Estimated by a model fitted to DFT

ML-HSE06 gives P at a site normally held by O paired with Li occupying one Hf site at nearest-neighbour distance in monoclinic HfO2 (P21/c) a binding energy of the -2 complex of 1.96 eV. ML-HSE06 gives the Fe interstitial and an extra Fe atom between lattice sites on neighbouring sites in 4H-SiC (P63mc) an association energy for Fe_i(+1) + Fe_i(+1) → Fe_i–Fe_i(+2) of 0.06 eV. ML-estimated HSE06 predicts that one Re atom in place of a host Al atom paired with an extra Fe atom between lattice sites at nearest-neighbour distance in θ-Al2O3 (remark: shallow levels aren't counted) has a 0/-1 thermodynamic level (from VBM) of 5.54 eV.